Cu15AuIn4 (P4/mmm)
functional: ML-r²SCAN
interband ε2 (5 eV): 6.08